Machine-learning estimates, not calculations

We ran surrogate HSE on Nb on Hf's site next to Ta on Hf's site in HfO2 [Pca21] and found that its binding energy (positive if they attract) (Nb_Hf(-1) + Ta_Hf(+1) → Nb_Hf–Ta_Hf(0)) is 0.34 eV.